Surrogate-model predictions

trigonal Li₂ZrF₆(10-11) covered by cubic NiAl(110) / ML-estimated r²SCAN+rVV10 (remark: this method failed a lab check: work of separation) / work of separation W_sep 0.3 J/m2
trigonal Ge₂Sb₂Te₅(0001) covered by trigonal La₂O₂Se(0001) / ML-estimated r²SCAN+rVV10 / work of separation W_sep 0.5 J/m2
cubic CuI(110) covered by face-centered cubic Au(100) / ML-estimated r²SCAN+rVV10 (remark: this method failed a lab check: work of separation) / work of separation W_sep 0.9 J/m2
Cmcm Pd3S(110) on F-43m TiPtSn(110) / ML-estimated r²SCAN+rVV10 (remark: this method failed a lab check: work of separation) / work of separation W_sep 3.1 J/m2
Cmcm Pd3Te2(010) on Fm-3m Rh2P(110) / ML-estimated r²SCAN+rVV10 / work of separation W_sep 2.3 J/m2
P63/mmc AlTi4N3(0001) on R32 Ni3S2(01-12) / ML-estimated r²SCAN+rVV10 / work of separation W_sep 4.1 J/m2
Co2Si-type Ni₂Ge(100) covered by L12 ScRh₃(110) / ML-estimated r²SCAN+rVV10 / work of separation W_sep 4.2 J/m2
rhombohedral PdCoO₂(0001) covered by Fe2P-type Pd₂Si(0001) / ML-estimated r²SCAN+rVV10 / work of separation W_sep 4.2 J/m2
hexagonal VP(10-10) covered by fluorite-type PtIn₂(110) / ML-estimated r²SCAN+rVV10 / work of separation W_sep 1.8 J/m2
Fm-3m Ar(100) on C2/c GdNbO4(110) / ML-estimated r²SCAN+rVV10 / work of separation W_sep 0.2 J/m2
hexagonal MnTe(10-10) covered by monoclinic TaS₃(10-2) / ML-estimated r²SCAN+rVV10 (remark: this method failed a lab check: work of separation) / work of separation W_sep 0.3 J/m2
rutile-type IrO₂(110) covered by cubic Pd₁₃Te₃(100) / ML-estimated r²SCAN+rVV10 / work of separation W_sep 2.4 J/m2
Sc(0001) on LaAlO3(10−14) (rhombohedral perovskite structure) / ML-estimated r²SCAN+rVV10 (remark: this method failed a lab check: a work of adhesion's change between two substrates) / work of separation W_sep 2.6 J/m2
C2/c Cu6Sn5(001) on P4/mmm CoPt(100) / ML-estimated r²SCAN+rVV10 / work of separation W_sep 3.5 J/m2
B2 TmTl(100) covered by TaN(10-11) (P-6m2) / ML-estimated r²SCAN+rVV10 / work of separation W_sep 3.3 J/m2
I-42d ZnSnSb2(101) on I-42m Zr3GeO8(101) / ML-estimated r²SCAN+rVV10 / work of separation W_sep 1 J/m2
cubic V₃Ge(110) covered by body-centered cubic V(110) / ML-estimated r²SCAN+rVV10 / work of separation W_sep 5.1 J/m2
tetragonal Ir₃Si(001) covered by body-centered cubic W(100) / ML-estimated r²SCAN+rVV10 / work of separation W_sep 6.2 J/m2
Pbca ZnAs(100) on F-43m CuCl(100) / ML-estimated r²SCAN+rVV10 / work of separation W_sep 1.3 J/m2
P41212 Ti5Si4(001) on P-3m1 HfTe2(0001) / ML-estimated r²SCAN+rVV10 / work of separation W_sep 1.2 J/m2
cubic LaPt₂(111) covered by CaF2-type NiSi₂(111) / ML-estimated r²SCAN+rVV10 / work of separation W_sep 2.8 J/m2
Fd-3m LuIr2(100) on Fm-3m Co2MnSi(111) / ML-estimated r²SCAN+rVV10 / work of separation W_sep 4.3 J/m2
hexagonal BN(0001) covered by C11b TaNi₂(110) / ML-estimated r²SCAN+rVV10 (remark: this method failed a lab check: work of separation) / work of separation W_sep 0.7 J/m2
I4/mmm NbGa3(001) on I-4 ZnGa2S4(100) / ML-estimated r²SCAN+rVV10 (remark: this method failed a lab check: work of separation) / work of separation W_sep 1.1 J/m2
γ-Ni(100) covered by L12 VRh₃(111) / ML-estimated r²SCAN+rVV10 / work of separation W_sep 4.6 J/m2
tetragonal Ba₂Nb₅O₉(001) covered by B2 PrHg(100) / ML-estimated r²SCAN+rVV10 / work of separation W_sep 1.9 J/m2
cubic SrO(100) covered by L12 ThRh₃(100) / ML-estimated r²SCAN+rVV10 (remark: this method failed a lab check: work of separation) / work of separation W_sep 1.5 J/m2
orthorhombic NbB(010) covered by hexagonal Cr₂AlC(0001) / ML-estimated r²SCAN+rVV10 / work of separation W_sep 5 J/m2
rhombohedral CuInO₂(11-20) covered by orthorhombic Pd₂B(110) / ML-estimated r²SCAN+rVV10 (remark: this method failed a lab check: work of separation) / work of separation W_sep 1.6 J/m2
orthorhombic MoO₃(100) covered by trigonal Mg₃Nb₆O₁₁(10-10) / ML-estimated r²SCAN+rVV10 / work of separation W_sep 1.9 J/m2
rhombohedral Ni₃Se₂(10-11) covered by cubic TiC(100) / ML-estimated r²SCAN+rVV10 / work of separation W_sep 1.4 J/m2
P6/mmm NdGa2(0001) on P63/m Si3N4(0001) / ML-estimated r²SCAN+rVV10 (remark: this method failed a lab check: work of separation) / work of separation W_sep 3.2 J/m2